1. CsAgCO3 (Ibca): ML-r2SCAN meta-GGA m_h* (DOS) 8.6 m_0